ML estimates for possibly hypothetical materials (not first-principles results):

With ML-r2SCAN+rVV10, we obtain for P21/m V2O5(001) on F-43m GaP(110) (remark: this method failed a lab check) an ideal work of separation (W_sep) of 0.68 J m-2.

With ML-DFT (r2SCAN), we obtain for the (211) surface plane of Na₂RaF₄ (space group I4₁/a) an ionisation energy of 6.51 eV.

Calculations on Ir₂TiMg₂ (space group P3̄m1) with ML-DFT (r2SCAN) yield a heat of formation of -0.59 eV atom⁻¹.

With ML-r2SCAN+rVV10, we obtain for Ba2Sr2O(O2)3 (space group P63mc) an estimated energy band gap of 2.79 eV.

Calculations on tetragonal Ta₂Si(101)/cubic La₂O₃(110) with ML-r2SCAN+rVV10 (remark: this method failed a lab check) yield an ideal work of separation (W_sep) of 1.88 J m-2.

With ML-hybrid DFT (HSE06), we obtain for the (101) surface plane of C₄H₆Cu₂O₆ (space group P2₁/c) (from the bulk band edges) an ionisation energy of 6.12 eV.

With ML-r2SCAN+rVV10 with HSE06 band edges, we obtain for tetragonal CuBS₂(101) with a cubic ScS(100) overlayer, fit 3 (remark: this method failed a lab check) a Schottky barrier Φ_n of 1.27 eV.

Calculations on InNbTaC (space group P6₃/mmc) with ML-DFT (r2SCAN) yield an estimated energy band gap of 0.00 eV.